Machine-learning estimates, not calculations

When Sn on Hf's site next to interstitial Fe in monoclinic HfO2 (space group P21/c) is calculated with ML-HSE06 (remark: shallow levels aren't counted), the ε(-2/-3) − E_V is 5.65 eV.

When a sodium atom at an interstitial site beside beryllium substituting for silicon in 3C-SiC (space group F-43m) is calculated with ML-estimated HSE06 (remark: shallow levels aren't counted), the 0/-1 charge-state transition energy above the VBM is 0.6 eV.

We ran estimated HSE06 on a complex of one Pd atom in place of a host Si atom and the Ge-on-Si substitution at nearest-neighbour separation in diamond cubic Si (space group Fd-3m) (remark: shallow levels aren't counted) and found that its location of ε(+1/0) above the valence band edge is 0.32 eV.